Estimates, from a fitted model

For each compound: ML-estimated band gap energy [eV]; ML-estimated thermal conductivity [W/(m K)]
CsNdSe2 2.9 1.60
Cs2Ba0.06Mn0.94Te2 2.7 0.63
KMnAsS5 2.1 1.51
Cd3AsS4Cl 2.6 0.83
As0.06P0.94 0.47 9.5
Ba2YIn0.02Ga0.98Te5 1.1 0.68
CsScSn2Se6 (R-3m, #166) 1.5 0.73
Na0.08Cs0.92AsSe2 1.8 0.58
Ba3Tm2Ga4O12 4.6 2.29
InSe0.27Te0.73 0.47 0.72
Cu0.2Ag0.8ScSe2 1.3 0.91
SrIn2CuO5 2.1 3.45
CuGa0.9In0.1S2 2.3 4.36
RbGdZnTe3 (Cmcm, #63) 2.0 0.87
Au0.2Pd0.8S4Zn2 1.4 2.49
Ba4Tl6Cu12Te13 0.9 0.52
Be(BCl4)2 7.0 1.59
AlGeAgSe4 2.2 0.71
AlGaSeS2 3.1 1.94
Lu0.7Pr0.3VO4 3.5 5.9
Sr2Ta7HSe14 0.40 1.07
B0.95Al0.05O14 3.2 1.92
CaZrO1.59S1.41 3.1 3.15
SbBrO 3.0 1.48